ML estimates for materials that may not exist

With ML-r2SCAN meta-GGA, we obtain for Re₃Rh in contact with amorphous SiO₂ (remark: a learned potential made the glass; this method failed a lab check) an effective work function of 4.4 eV. With ML-r²SCAN+D3, we obtain for glassy Ge₂₉Se₆₀Si₁₁ (remark: a learned potential made the glass) a formation energy of -0.2 eV/atom. Calculations on glassy H₄₃O₈Si₄₉ (ρ = 1.844 g/cm³) with ML-r²SCAN+rVV10 (remark: a learned potential made the glass) yield a formation energy of -0.2 eV/atom. With an ML model of a calculation of effective masses (r²SCAN on HSE06's structure, without spin-orbit coupling), we obtain for InH2 (Pnna) a mean hole mass of 0.7 mₑ. With ML-r²SCAN+rVV10, we obtain for a body-centered cubic Na(100)/hexagonal Ru(101̄1) junction, lattice match 2 (remark: this method failed a lab check) a work of separation of 1.6 J/m². With ML-r2SCAN meta-GGA, we obtain for V₃Ta in contact with amorphous HfO₂, interfacial oxygen 4.5 nm⁻² (remark: a learned potential made the glass; this method failed a lab check) an effective work function of 3.9 eV. With ML-HSE06 hybrid DFT, we obtain for trigonal SrGa₂Si₂O₈ (P3̄c1, trigonal) an electronic permittivity of 2.6. With ML-r²SCAN+rVV10, we obtain for a single Al ↔ In site swap in tetragonal SrInAlSe₄ (P4/nbm, tetragonal) (charge: 0) an energy to exchange two nearby atoms of 0.1 eV. Calculations on Ge2ON2 (Pmma) with ML-r2SCAN meta-GGA yield a bulk modulus of 96 GPa. With ML-r²SCAN+rVV10, we obtain for a C-type Lu₂Si₂O₇(110)/C49 HfGe₂(010) junction (remark: this method failed a lab check) a work of separation of 1.5 J/m². Calculations on Ga₀.₈₁₂₅In₀.₁₈₇₅Sb/In₀.₄₃₇₅Ga₀.₅₆₂₅As₀.₃₁₂₅Sb₀.₆₈₇₅ grown on GaAs(001) with ML-HSE06 + SOC (remark: this method failed a lab check) yield an electron barrier from the first layer into the second of -0.2 eV. Calculations on hexagonal Sr₂BaNi₂TeO₉ (P6₃/mmc, hexagonal) with ML-r²SCAN+U yield an energy of formation of -1.9 eV per atom. Calculations on Cr on W's site in YWN3 (C2/c) (in the growth that favours it most) with ML-r²SCAN with HSE06 band edges (remark: further charges may be stable) yield a formation energy with Fermi level in mid gap of 1.7 eV. With ML-r2SCAN meta-GGA, we obtain for Cs2Ag2B2P4O15 (P-1) a predicted band gap of 3.5 eV. With ML-r²SCAN+rVV10, we obtain for bilayer TcTe₂ (remark: this method failed a lab check) a work of separation of 0.33 J/m². Calculations on BaC2N2H10 (C2) with ML-r²SCAN and r²SCAN+rVV10 yield a static permittivity of 5.9. Calculations on In0.1875Ga0.8125As0.625P0.375/Al0.875Ga0.125As on GaAs(001) with ML-HSE06 + SOC (remark: this method failed a lab check) yield a hole barrier from the first layer into the second of 0.4 eV. With ML-r²SCAN+rVV10 with HSE06 band edges, we obtain for a hexagonal Hf(101̄1)/tetragonal Sr₄P₂O(001) stack, lattice match 2 (remark: this method failed a lab check) an electron barrier of -0.1 eV. With ML-r²SCAN+rVV10, we obtain for C8H10Li4O13 (C2221) a hole mass of 9 m_e. With ML-HSE06 + SOC, we obtain for GaSb₀.₈₁₂₅P₀.₁₈₇₅/Al₀.₂₅Ga₀.₇₅As₀.₀₆₂₅Sb₀.₉₃₇₅ grown on In₀.₈₇₅Al₀.₁₂₅As(001) (remark: this method failed a lab check) a hole barrier from the first layer into the second of 0.0 eV. With ML-r2SCAN meta-GGA, we obtain for the (111) surface of cubic PrRh₃N (Pm3̄m, cubic) a work function of 4.1 eV. Calculations on monoclinic Rb₂C₆Te₄Br₂·2H₂O (P2₁/c, monoclinic) with ML-r²SCAN and r²SCAN+rVV10 yield an electronic permittivity of 4.5. With ML-r²SCAN+rVV10, we obtain for melt-quenched amorphous Ta₈₉Zr₁₁ (ρ = 2.395 g/cm³) (remark: a learned potential made the glass) a Young's modulus of 132 GPa. With ML-r2SCAN meta-GGA, we obtain for NaZnF3 (P-42m) a mean linear thermal expansion at 300 K of 19 ppm/K. Calculations on trigonal Ba₂RuC₁₈H₁₈Cl₆ (P3̄, trigonal) with ML-HSE06 hybrid DFT yield a predicted band gap of 2.6 eV. With ML-HSE06 + SOC, we obtain for GaSb₀.₂₅As₀.₇₅/GaP₀.₁₂₅As₀.₈₇₅ grown on In₀.₄₃₇₅Ga₀.₅₆₂₅P(001) (remark: this method failed a lab check) a hole barrier from the first layer into the second of 0.5 eV. Calculations on the 1L-MoSSe (Se side down)/Cu₃Au(111) interface with ML-r²SCAN+rVV10 with HSE06 band edges (remark: this method failed a lab check) yield an electron barrier of 0.8 eV. Calculations on amorphous Zr77P12Ta11 oxide with ML-r²SCAN+rVV10 (remark: a learned potential made the glass) yield a density of 5.4 g/cm³. With ML-r2SCAN meta-GGA, we obtain for the Y/6H-SiC(0001̄) contact an interface energy of 0.7 J/m². With ML-HSE06 hybrid DFT, we obtain for amorphous Te23S77 (remark: a learned potential made the glass) a predicted gap without tail states of 2.1 eV. With ML-r2SCAN meta-GGA, we obtain for tetragonal Al₄Ga₃Fe₂₁Co₈ (I4̄m2, tetragonal) a bulk modulus of 165 GPa. With ML-r²SCAN+rVV10 with HSE06 band edges, we obtain for the cubic ZnTe(111)B/hexagonal ZnO(112̄0) heterointerface a valence offset (film less substrate) of 1.5 eV.